Estimates, from a fitted model

Each compound, then its ML-estimated Debye temperature θ_D [kelvin]
Er5H3O6 is 391
NaAl0.99Ga0.01Si is 376
ZnGd2CaO5 is 407
B6Ga is 847
AlCMo is 564
GaAl2Sr is 322
Os2Cd2As7 is 302
Pr3Mn4Pb4 is 199
CsTe2P is 122
FeTl2C5SN6 is 210
Ru2HfP4 is 423
Ti0.25Hf0.75B2 is 780
Cu2Sr is 222
Ba0.19K0.81SbO3 is 441
AlZr3CN is 537
Ni1.83Pb0.17Pd is 329